Estimates for ideal, clean interfaces

compound	functional	work of separation [J/m²]
ZrSi2(010) on top of Ta2Si(112)	ML-predicted r2SCAN+rVV10	3.84